According to ML-r2SCAN with HSE06's shift, amorphous Se69Y22As9 (remark: a learned potential made the glass; this method failed a lab check) has a predicted optical band gap (Tauc) of 1.8 eV.
At the ML-r2SCAN with HSE06's shift level, amorphous Al40Hf35Si25 oxide (remark: a learned potential made the glass; this method failed a lab check) shows a predicted optical band gap (Tauc) of 6.0 eV.
According to ML-r2SCAN with HSE06's shift, amorphous Pb46Si23La22Hf9 oxide (remark: a learned potential made the glass; this method failed a lab check) has a predicted optical band gap (Tauc) of 3.3 eV.
According to ML-r2SCAN with HSE06's shift, amorphous CaO-SiO2 (molar ratio 57:43) (remark: a learned potential made the glass; this method failed a lab check) has a predicted optical band gap (Tauc) of 6.0 eV.
According to ML-r2SCAN with HSE06's shift, amorphous Se46Sb30Te24 (remark: a learned potential made the glass; this method failed a lab check) has a predicted optical band gap (Tauc) of 0.9 eV.
At the ML-r2SCAN with HSE06's shift level, amorphous P53B24Ge23 oxide (remark: a learned potential made the glass; this method failed a lab check) shows a predicted optical band gap (Tauc) of 5.9 eV.
At the ML-r2SCAN with HSE06's shift level, amorphous Ge52W19Se19Sb10 (remark: a learned potential made the glass; this method failed a lab check) shows a predicted optical band gap (Tauc) of 1.0 eV.
At the ML-r2SCAN with HSE06's shift level, amorphous Al73Pt27 oxide (remark: a learned potential made the glass; this method failed a lab check) shows a predicted optical band gap (Tauc) of 4.4 eV.
According to ML-r2SCAN with HSE06's shift, amorphous SiO2-Ta2O5-B2O3 (molar ratio 75.8:13:11.2) (remark: a learned potential made the glass; this method failed a lab check) has a predicted optical band gap (Tauc) of 5.5 eV.
At the ML-r2SCAN with HSE06's shift level, amorphous TeO2-HfO2-Al2O3 (molar ratio 72.9:22.9:4.2) (remark: a learned potential made the glass; this method failed a lab check) shows a predicted optical band gap (Tauc) of 3.7 eV.
At the ML-r2SCAN with HSE06's shift level, amorphous Si61Ba39 oxide (remark: a learned potential made the glass; this method failed a lab check) shows a predicted optical band gap (Tauc) of 6.1 eV.
According to ML-r2SCAN with HSE06's shift, amorphous Ge75Si13La12 oxide (remark: a learned potential made the glass; this method failed a lab check) has a predicted optical band gap (Tauc) of 4.9 eV.
At the ML-r2SCAN with HSE06's shift level, amorphous B2O3-La2O3 (50 mol% La2O3, balance B2O3) (remark: a learned potential made the glass; this method failed a lab check) shows a predicted optical band gap (Tauc) of 6.1 eV.
According to ML-r2SCAN with HSE06's shift, amorphous Al2O3-Ta2O5 (molar ratio 88:12) (remark: a learned potential made the glass; this method failed a lab check) has a predicted optical band gap (Tauc) of 5.2 eV.
At the ML-r2SCAN with HSE06's shift level, amorphous Sn71Lu23As6 (remark: a learned potential made the glass; this method failed a lab check) shows a predicted optical band gap (Tauc) of 1.4 eV.
According to ML-r2SCAN with HSE06's shift, amorphous Sb48Ga27Si25 (remark: a learned potential made the glass; this method failed a lab check) has a predicted optical band gap (Tauc) of 0.5 eV.
According to ML-r2SCAN with HSE06's shift, amorphous Al2O3-TiO2-Na2O (molar ratio 66.4:27.6:6) (remark: a learned potential made the glass; this method failed a lab check) has a predicted optical band gap (Tauc) of 4.4 eV.
At the ML-r2SCAN with HSE06's shift level, amorphous BaO-TeO2-WO3 (molar ratio 55:41:4) (remark: a learned potential made the glass; this method failed a lab check) shows a predicted optical band gap (Tauc) of 3.9 eV.
At the ML-r2SCAN with HSE06's shift level, amorphous Si0.78B0.22O1.17N0.48 (remark: a learned potential made the glass; this method failed a lab check) shows a predicted optical band gap (Tauc) of 5.5 eV.
According to ML-r2SCAN with HSE06's shift, amorphous Ga32In15Se53 (remark: a learned potential made the glass; this method failed a lab check) has a predicted optical band gap (Tauc) of 1.3 eV.
According to ML-r2SCAN with HSE06's shift, amorphous Se47Ga36Si17 (remark: a learned potential made the glass; this method failed a lab check) has a predicted optical band gap (Tauc) of 1.5 eV.
At the ML-r2SCAN with HSE06's shift level, amorphous Al2O3-SrO-WO3 (molar ratio 27.4:38.2:34.4) (remark: a learned potential made the glass; this method failed a lab check) shows a predicted optical band gap (Tauc) of 4.7 eV.
At the ML-r2SCAN with HSE06's shift level, amorphous Si48S52 (remark: a learned potential made the glass; this method failed a lab check) shows a predicted optical band gap (Tauc) of 2.4 eV.
According to ML-r2SCAN with HSE06's shift, amorphous Co66N18Y16 oxide (remark: a learned potential made the glass; this method failed a lab check) has a predicted optical band gap (Tauc) of 3.8 eV.